Estimates, from a fitted model

# ML-estimated band gap energy [eV]; ML-estimated enthalpy of formation ΔH_f [eV/atom]; ML-estimated melting temperature T_m [K]; ML-estimated high-frequency relative permittivity
strontium ruthenium manganese oxide SrRu0.2Mn0.8O3 is 1.13, -2.5, 1700, 7.1
Cd2Ge0.94Sn0.06SiAs4 is 1.06, -0.15, 1000, 12.0
magnesium rubidium oxide MgRb2O2 is 4.08, -2.0, 1200, 2.83
CsMg2Nb3O10 is 3.74, -2.9, 1700, 3.84
CsNdZn2Cl2O3 is 5.09, -2.4, 1300, 3.11
magnesium indium silver selenide Mg2InAgSe4 is 2.09, -0.9, 1300, 5.3
lithium nickel oxide Li0.2Ni0.8O is 3.44, -1.4, 2000, 4.90
RbB3PdO7 is 2.19, -2.1, 1100, 3.14
NaGe2Mn3O9 is 2.13, -2.1, 1500, 3.92
Rb2SnBr3I3 is 1.62, -1.2, 700, 3.92
potassium cesium oxide K1.8Cs0.2O is 2.67, -1.3, 950, 2.97
Sr3Ge(AsS4)2 is 2.17, -1.2, 1100, 5.3
Rb3In3SiHg4S12 is 2.60, -0.78, 990, 5.00
PbS0.21Se0.79 is 0.24, -0.50, 1300, 21.1
cesium manganese gallium selenide CsMnGaSe3 is 2.24, -1.1, 1200, 4.76
magnesium strontium niobium oxide Mg0.9Sr0.1Nb2O6 is 3.98, -3.0, 1800, 4.60
chromium tantalum sulfide CrTaS4 is 0.76, -1.0, 1500, 12.9
Ba2SrTeO6 is 4.12, -2.7, 2300, 3.60
In4GeP2Te is 0.88, -0.28, 1000, 11.3
Mn0.75I2Co0.25O6 is 3.02, -0.72, 790, 4.04
SnSb0.2Bi1.8Te4 is 0.22, -0.25, 850, 36.6
BaSiN1.67As0.33 is 2.65, -1.3, 1800, 5.6
Cu2ZnGe0.95Si0.05S4 is 2.20, -0.59, 1300, 6.8
cadmium mercury telluride Cd0.98Hg0.02Te is 1.37, -0.50, 1300, 7.3